A fitted model's guesses (not first-principles results)

With ML-DFT-r2SCAN, we obtain for amorphous Zr47Hf40Si13 oxide (remark: a learned potential made the glass) a static dielectric constant of 19.